These calculated values have been blurred a little, so none is exact

We ran approximate HSE06 on the first-neighbour pair formed by the Ta-on-Hf substitution and Si substituting for Hf in HfO2 (Pca21) and found that its ε(+1/-1) referenced to the valence band edge is 4.52 eV. We ran approximate HSE06 on Ca on Ga's site next to a vacancy of O in β-Ga2O3 and found that its binding energy associated with Ca_Ga(+1) + v_O(+2) → Ca_Ga–v_O(+3) is 0.22 eV. When vacancy-mediated La_Al (V_Al partner), q = -3 in Al2O3 (C2/m) (θ-phase) is calculated with approximate r2SCAN (remark: The r2SCAN search in the smaller supercell gave a path whose top lies 0.3 eV above this path's highest saddle in that same cell), the hopping barrier for long-range diffusion (along [0 1 0]) is 3.18 eV. We ran approximate HSE06 on a nearest-neighbor pair of Mg at a Si site and substitutional B on the Si sublattice in α-quartz SiO2 and found that its E(0/-1) − E_VBM is 3.37 eV.